Ta32Co7Si8Os (Pmma) by ML-r2SCAN meta-GGA -> shear modulus μ 122 GPa